Machine-learning estimates, not calculations

## HfSiO$_4$ in #141, interstitial manganese diffusion, zircon-type, q = +1
ML-predicted r2SCAN results
migration barrier: 0.51 eV

## Al$_2$O$_3$ in #12, interstitial lutetium diffusion, θ-phase, q = +1
ML-HSE06 results
migration barrier: 1.07 eV

## CuAu-type In$_{0.5}$Ga$_{0.5}$As, pair made of a tantalum-on-indium substitution and an indium-site vacancy, chemically ordered alloy
surrogate HSE06 results
E$_b$ (Fermi energy at the conduction band edge, positive if bound): 1.14 eV

## monoclinic HfO$_2$ in #14, pair made of an arsenic-on-oxygen substitution and a scandium-on-hafnium substitution
ML-HSE06 results
E$_b$ (neutral defects, positive if bound): 2.5 eV

## w-AlN, pair made of a scandium-on-aluminum substitution and the beryllium interstitial
ML-HSE06 results
E$_b$ (Sc$_{\mathrm{Al}}^{0}$ + Be$_{\mathrm{i}}^{0}$ ⇌ (Sc$_{\mathrm{Al}}$-Be$_{\mathrm{i}}$)$^{0}$, positive if bound): 0.51 eV

## zinc-blende ZnSe, pair made of the chromium interstitial and the oxygen interstitial
ML-predicted HSE06 results
remark: shallow levels aren't counted
(+1/0) level relative to the valence band maximum: 1.66 eV

## argutite (GeO$_2$), pair made of a lanthanum-on-germanium substitution and a tin-on-germanium substitution
surrogate HSE06 results
remark: shallow levels aren't counted
(+2/+1) level relative to the valence band maximum: 0.03 eV

## diamond cubic Si, pair made of the sodium interstitial and the nickel interstitial
ML-predicted HSE06 results
E$_b$ (Na$_{\mathrm{i}}^{+1}$ + Ni$_{\mathrm{i}}^{0}$ ⇌ (Na$_{\mathrm{i}}$-Ni$_{\mathrm{i}}$)$^{+1}$, positive if bound): 0.06 eV

## zinc-blende Si$_{0.5}$Ge$_{0.5}$, pair made of a tin-on-germanium substitution and the nitrogen interstitial, chemically ordered alloy
estimated HSE06 results
E$_b$ (Sn$_{\mathrm{Ge}}^{0}$ + N$_{\mathrm{i}}^{0}$ ⇌ (Sn$_{\mathrm{Ge}}$-N$_{\mathrm{i}}$)$^{0}$, positive if bound): 0.17 eV

## bixbyite In$_2$O$_3$ in #206, pair made of a beryllium-on-indium substitution and a fluorine-on-oxygen substitution
ML-predicted HSE06 results
remark: shallow levels aren't counted
(+1/0) level's depth below the conduction band minimum: 1.85 eV

## WS$_2$ in #194, interstitial hafnium diffusion, bulk 2H, q = 0
surrogate r2SCAN results
migration barrier: 1.66 eV

## α-quartz SiO$_2$ in #154, pair made of a carbon-on-silicon substitution and the lithium interstitial
ML-HSE06 results
remark: shallow levels aren't counted
(0/−1) level relative to the valence band maximum: 5.82 eV